# Values estimated by a neural network for possibly hypothetical materials

ML-DD-RSH-CAM predicts that ZnAl6O10 (Cm) has an estimated band gap of 7.9 eV.